Every entry in this file is a machine-learned estimate of what the listed functional would return, not a calculated or measured result. Some random noise has been added.

For the segregation energy (best interface site versus semiconductor bulk, negative values favour pile-up) for the Ta_i defect at the platinum dialuminide (relaxed from COD 9009032)/germanium (001) interface (remark: an idealized interface), the surrogate r2SCAN meta-GGA value is -3.9 eV.
The surrogate r2SCAN meta-GGA functional places the segregation energy (dopant energy at the best interface site minus that inside the semiconductor) for a substitutional Se atom where a-HfSiO4 meets silicon (001) (remark: an idealized interface; a learned potential made the glass) at -1.93 eV.
For the Zn–In complex (Zn_i–In_C) in diamond (C), we find the surrogate HSE06 hybrid DFT complex binding energy for neutral defects (isolated defects minus complex) to be 4.3 eV.
In the surrogate r2SCAN meta-GGA description of B on a host lattice site in the interfacial region of erbium arsenide/silicon (001) (remark: an idealized interface), the segregation energy (best interface site versus semiconductor bulk, negative values favour pile-up) is -0.42 eV.
For reference, the surrogate HSE06 hybrid DFT binding energy (positive if they attract) (between neutral defects) for the O–P complex (O_i–P_C) in 3C-carborundum is 1.6 eV.
Checked the surrogate r2SCAN meta-GGA relaxed interfacial work of separation for a layer of copper (001) on a substrate of B-ended titanium diboride (0001) (aluminium diboride structure) with N at a coverage of 0.92 ML sandwiched between them (remark: not checked against measurements) and got 1.21 J m⁻².
Our surrogate r²SCAN+rVV10 estimate of the relaxed work of separation (impurity left on the energetically preferred surface) for the CuAu (101)/zirconia (001) (tetragonal zirconia structure) interface with 0.40 ML of S (remark: this method failed a lab check: a work of adhesion's change between two substrates) is about 0.56 J m⁻².
Surrogate HSE06 hybrid DFT puts the pair binding energy (neutral defects, positive = bound) for a nearest-neighbor v_Si–Hf_i pair in elemental silicon-I at 3.2 eV.
Surrogate HSE06 hybrid DFT predicts the association energy (> 0 is attractive) for neutral pair from neutral constituents for an As dopant on a Si site neighboring a C dopant on a N site (As_Si–C_N) in beta-silicon nitride to be about 4.71 eV.
The surrogate HSE06 hybrid DFT trap binding energy (last interstitial only, all species neutral, positive if trapped) for Mn at an interstitial site added to a monovacancy with one Ga substituted in its first shell in Si (silicon) is 2.9 eV.
For the Pd interstitial where chromium meets silicon (001) (remark: an idealized interface), the surrogate r2SCAN meta-GGA solute segregation energy (energy with the dopant at its preferred interface site less that with it in the semiconductor) is about -1.8 eV.
The surrogate r²SCAN+rVV10 prediction for the relaxed separation energy per unit area of the rhodium (001)-on-calcium titanate (100) (orthorhombic perovskite structure) interface carrying a sheet density of 6.1e14 F atoms per cm² (remark: this method failed a lab check: a work of adhesion's change between two substrates) is 2.0 J m⁻².
System: one Ta atom in an interstitial position at the interface between ScNi and silicon (001) (remark: an idealized interface); functional: surrogate r2SCAN meta-GGA; interface segregation energy (referenced to the dopant inside the semiconductor, negative if the best interface site attracts it): about -2.4 eV.
Going by surrogate r2SCAN meta-GGA, the best-site segregation energy for an interface between palladium monogermanide and silicon (111) containing Te occupying one Si site (remark: an idealized interface) should be -1.6 eV.
The capture energy (drop in energy on adding one neutral interstitial to the neutral cluster) for the Ru interstitial held at a monovacancy with three N substituted in its first shell in Si-I, according to surrogate HSE06 hybrid DFT, is 1.8 eV.
